ML-HSE06 predicts that ditantalum pentoxide (space group C2/c) has a birefringence magnitude of 0.170.
ML-HSE06 predicts that Ni2O8P2Sr (space group R-3) has a birefringence magnitude of 0.021.
ML-r2SCAN+U and HSE06 gives MnNbVO6 (space group Cm) a birefringence magnitude of 0.215.
ML-HSE06 gives BGa2NP2 (space group Pbcn) a birefringence magnitude of 0.246.